Every entry in this file is a machine-learned estimate of what the listed functional would return, not a calculated or measured result. Some random noise has been added.

For interstitial Pd and Br on a host lattice site side by side in diamond, the neutral-state binding energy expected from ML-predicted HSE06 is 1.56 eV.
The ML-predicted HSE06 result for the pairwise binding energy of the nearest-neighbour configuration of one Y atom in place of a host Ga atom and one Sb atom in place of a host O atom in Ga2O3 (remark: all defects neutral) is -0.5 eV.
At the ML-predicted HSE06 level, the defect-pair binding energy for the nearest-neighbour pair of Sr occupying one Zn site and a single Ti interstitial in wurtzite ZnO (remark: all defects neutral) is 0.36 eV.
According to ML-predicted HSE06, the binding energy (neutral pair relative to its separate neutral parts, positive if bound) for Cr substituting for Mg directly beside an extra Ti atom between lattice sites in MgO (Fm-3m) equals 5.5 eV.
Note that the ML-predicted HSE06 defect-defect binding energy for substitutional Sn on the Al site with the O vacancy as its nearest neighbour in Al2O3 (R-3c) (remark: all defects neutral) is 3.3 eV.
The ML-predicted HSE06 result for the pair dissociation energy (energy needed to split the neutral pair into isolated neutral defects) of Re substituting for Zr directly beside one Br atom in place of a host O atom in HfZrO4 is 3.97 eV.
As for the Sb_Ti substitutional defect directly beside one Ni atom in an interstitial position in rutile TiO2 (remark: all defects neutral), the defect-defect binding energy with ML-predicted HSE06 comes out at -0.2 eV.
As for ZrSiO4 with a vacant Si site sitting right next to the Zn interstitial, the neutral-pair binding energy (positive when the pair is more stable than its separate neutral parts) with ML-predicted HSE06 comes out at 9.5 eV.
Our ML-predicted HSE06 estimate of the binding energy (neutral pair relative to its separate neutral parts, positive if bound) for a single H interstitial adjacent to As occupying one O site in SnO is about 0.9 eV.
Entry for a single Mo vacancy with Fe at a site normally held by Mo as its nearest neighbour in monolayer MoSe2: ML-predicted HSE06 neutral-state binding energy = 1.2 eV.
